# ML estimates for possibly hypothetical materials (not first-principles results)

With ML-r²SCAN, we obtain for WPdB metallic glass (atomic ratio W:Pd:B = 79:15:6) (remark: a learned potential made the glass) a per-atom formation energy of 0.34 eV/atom.
Calculations on Mg3Ag on amorphous ZrO2 with ML-r²SCAN (remark: a learned potential made the glass; this method failed a lab check) yield an effective work function of 3.52 eV.
With ML-r²SCAN with hybrid band edges, we obtain for amorphous Y0.8Ti0.2O1.6 on GaN (remark: a learned potential made the glass; this method failed a lab check) a conduction band offset (Y0.8Ti0.2O1.6 relative to GaN) of 1.40 eV.
Calculations on monoclinic In2Ru2O7 in Cc (at 300 K) with ML-r²SCAN yield an isotopically pure κph of 4.0 W m-1 K-1.